Compound; Space group; Theory; Result
H3S7UV; P2_1/c; ML-r2SCAN+rVV10; valence band DOS mass 4.6 m₀
cubic TiW (110) [bcc (110)]/tetragonal tin dioxide (100) interface; -; ML-r2SCAN+rVV10; shortest nearest-neighbour distance across the interface 1.92 Å
Fe3Cu2Ga intermetallic; P4/mmm; ML-DFT (r2SCAN); R at λ = 450 nm 51.3 %
CsGd2Ru8Ge4P4; P4/mmm; ML-DFT (r2SCAN); magnitude of the spin polarisation of the Fermi-level density of states 2.6 %